Calculated results with some random noise added

## 4H-SiC, interstitial germanium diffusion, charge state 0
approximate DFT-HSE06 results
migration energy in the (0 0 1) plane: 2.27 eV